Estimated by a model fitted to DFT

* Ca(111)/HfGeO4(001): ML-predicted r2SCAN+rVV10 (remark: this method failed a lab check: a work of adhesion's change between two substrates) interfacial work of separation 3.19 J/m^2
* rhombohedral HgIn(11-20)/bcc V(100): ML-predicted r2SCAN+rVV10 interfacial work of separation 2.82 J/m^2
* rutile IrO2(101)/PbFCl-type BaHBr(001): ML-predicted r2SCAN+rVV10 (remark: this method failed a lab check: work of separation) interfacial work of separation 1.12 J/m^2
* cubic BaMoO3(100)/tetragonal CdSnP2(100): ML-predicted r2SCAN+rVV10 (remark: this method failed a lab check: work of separation) interfacial work of separation 1.23 J/m^2